These calculated values have been blurred a little, so none is exact

We ran approximate HSE06 on an Al atom occupying a Ga site next to Mn substituting for Ga in wurtzite GaN and found that its transition level above valence band (+2/+1) is 0.53 eV.
When the Cl_Se-Re_W complex in 2H-WSe2 is calculated with approximate HSE06 (remark: at or just beyond a band edge in HSE06), the transition level above valence band (0/-1) is 1.34 eV.
When the 1NN complex of a vacancy on the Si sublattice with P at a site normally held by C in 4H-SiC is calculated with approximate HSE06 (remark: P_C–v_Si can rearrange into a lower defect), the -2/-3 thermodynamic level (from VBM) is 2.82 eV.
We ran approximate HSE06 on a complex of selenium substituting for silicon and a Sn_Si substitution in diamond cubic Si and found that its transition level for +2/+1 relative to the VBM is 0.59 eV.
We ran approximate HSE06 on N on O's site next to Si on Hf's site in HfZrO4 (Pc) (an ordered alloy) and found that its position of the +3/+2 level above the VBM is 1.8 eV.
When Mg on Hf's site next to interstitial H in monoclinic HfO2 (P21/c) is calculated with approximate HSE06 (remark: the host may rearrange around Mg_Hf–H_i(+1)), the +1/-1 level relative to the VBM is 0.91 eV.
We ran approximate HSE06 on interstitial hydrogen beside a missing germanium atom in alpha-quartz GeO2 (P3121) (remark: v_Ge–H_i(+1) can rearrange into a lower defect; v_Ge–H_i can rearrange into a lower defect) and found that its transition level for +1/0 relative to the VBM is 2.35 eV.
When an empty N lattice site adjacent to one C atom in place of a host N atom in beta-Si3N4 (P63/m) is calculated with approximate HSE06, the ε(+2/0) − E_V is 0.97 eV.
When a nearest-neighbor pair of a V_Be vacancy and substitutional fluorine on the oxygen sublattice in bromellite (BeO) is calculated with approximate HSE06, the +1/0 charge-state transition energy above the VBM is 0.9 eV.
We ran approximate HSE06 on Al vacancy in α-Al2O3 (R-3c) (remark: v_Al can rearrange into a lower defect) and found that its 0/-1 thermodynamic level (from VBM) is 1.37 eV.
We ran approximate HSE06 on the 1NN complex of Ge occupying one Si site with an interstitial O atom in α-quartz SiO2 and found that its position of the -1/-2 level above the VBM is 4.09 eV.
We ran approximate HSE06 on Cl on the S site paired with F replacing a S atom in bulk 2H-MoS2 (remark: Cl_S–F_S(+2) has its parts in two layers) and found that its transition level above valence band (+2/+1) is -0.17 eV.
When the C interstitial in the first coordination shell of the Ge_C substitutional defect in C (Fd-3m) is calculated with approximate HSE06, the position of the 0/-1 level above the VBM is 2.73 eV.
We ran approximate HSE06 on N occupying one O site adjacent to a vacancy on the O sublattice in cubic Y2O3 and found that its ε(+1/0) above the valence band maximum is 3.46 eV.
When F replacing an O atom next to a V_Ti vacancy in anatase TiO2 is calculated with approximate HSE06 (remark: the host may rearrange around F_O–v_Ti(+1)), the +1/-3 level, VBM-referenced is 1.91 eV.
When the nearest-neighbour configuration of substitutional Zn on the Al site and a single Zr atom replacing Al in wurtzite AlN is calculated with approximate HSE06, the transition level above valence band (0/-1) is 4.86 eV.
We ran approximate HSE06 on an interstitial H atom next to B occupying one Ge site in diamond-cubic Ge (Fd-3m) (remark: at or just beyond a band edge in HSE06) and found that its 0/-2 level relative to the VBM is 0.72 eV.